The ML-estimated linear thermal expansion coefficient of Ti3AlC1.9N0.1 is 12.1 10⁻⁶/K.